Properties predicted by machine learning for known or invented materials (not simulated directly).

ML-DFT-HSE06 run on monoclinic Pt2 Si1 Sn1 Ti2 [Pm, monoclinic], substitutional cobalt on the silicon site (remark: further charges may be stable) finished: (+/0) thermodynamic transition level above the valence band edge = 0.09 eV